Estimates, from a fitted model

Columns: ML-estimated rigidity [GPa]; ML-estimated formation enthalpy [eV atom⁻¹]
KCl0.9F0.1: 9.7 -2.29
Ge2Pd: 35.1 -0.34
HoOs3Ru3ClO13: 67 -1.50
NiH2: 60 0.01
Na4Ge23: 29.0 -0.02
MnNb2C: 101 -0.37
Ba3TlF9: 23.3 -3.52
GeMo2: 104 -0.16